Learned estimates of DFT results for possibly hypothetical materials:

When Rb3PbPu2O9 [P-3m1] is calculated with ML-r2SCAN, the hole eff. mass (ab plane) is 2.86 m₀.